Surrogate-model predictions

In2O3, +3 state of Cl(i), bixbyite by surrogate HSE06 -> kinetic barrier to long-range diffusion 1.78 eV
ZrO2 [P42/nmc], germanium migration by the interstitial mechanism, tetragonal, charge +2 by ML-predicted HSE06 -> migration barrier 1.97 eV
θ-Al2O3, P on the O site paired with a O vacancy in the +3 charge state by ML-predicted r2SCAN -> kinetic barrier to long-range diffusion 2.5 eV
Y3Al5O12, +2 state of diffusing Hf interstitials, garnet by ML-r2SCAN -> rate-limiting migration barrier 1.44 eV
SiC [P63mc], substitutional Ni on the C sublattice diffusing with a C vacancy carrying total charge -2, 4H by ML-estimated r2SCAN -> migration barrier 4.07 eV
Cu2O, interstitially diffusing Br [-1], cuprite by surrogate r2SCAN -> migration enthalpy 0.28 eV
wurtzite BeO, +3 state of the interstitial Sb atom by ML-estimated r2SCAN -> diffusion barrier 2.77 eV
C, S atom at an interstitial site in charge state +2, diamond-cubic by surrogate r2SCAN -> rate-limiting migration barrier 2.49 eV
cubic Y₂O₃ (yttrium(III) oxide) [Ia3̄], interstitial vanadium diffusion, bixbyite, charge state +5 by ML-predicted DFT-HSE06 -> migration barrier 1.85 eV
TiC, substitutional Zr on the Ti sublattice diffusing with a Ti vacancy, rock-salt by estimated r2SCAN -> rate-limiting migration barrier 5.18 eV
ZnO [P63mc], P migration by the interstitial mechanism, wurtzite, charge +1 by ML-r2SCAN -> activation energy for migration 0.99 eV
InGaZnO4, Ca atom at an interstitial site in the +2 charge state, ordered crystalline by surrogate r2SCAN -> migration enthalpy 1.17 eV
quartz-type GeO2, B interstitial in charge state +3 by estimated r2SCAN -> migration barrier 0.87 eV
HfSiO4, interstitial As, q = 0, zircon-type by ML-estimated HSE06 -> migration energy 0.64 eV
Si [Fd-3m], vacancy-mediated I diffusion, diamond-cubic, on Si's site, paired with a vacancy of Si, charge -1 by estimated HSE06 -> hopping barrier for long-range diffusion 1.91 eV
monoclinic HfO2, +3 state of N(i) by estimated HSE06 -> migration energy 1.92 eV
rock-salt TiN, vacancy-assisted Ni on N sites (with V_N) by ML-estimated r2SCAN -> migration barrier 3.34 eV
SnO, Ta_i^+3, tetragonal by ML-predicted HSE06 -> migration energy 1.28 eV
GaN [P63mc], Bi migration by the interstitial mechanism, wurtzite, charge +1 by ML-estimated r2SCAN -> migration enthalpy 1.29 eV
GaAs [F-43m], vacancy-mediated Cd diffusion, zinc-blende, on Ga's site, paired with a vacancy of Ga, charge -4 by surrogate r2SCAN -> migration barrier 2.05 eV
HfZrO4 [Pc], Fe migration by the interstitial mechanism, ordered ferroelectric, charge 0 by ML-HSE06 -> hopping barrier for long-range diffusion 1.12 eV
Ga2O3, diffusing Fe interstitials with charge +1, β-phase by ML-predicted r2SCAN -> long-range migration barrier 0.15 eV
AlAs [F-43m], -1 state of interstitial Au atoms, zinc-blende by surrogate HSE06 -> migration enthalpy 0.79 eV
fluorite-type NiSi2, Fe_Si + V_Si complex by ML-estimated r2SCAN -> long-range migration barrier 1.9 eV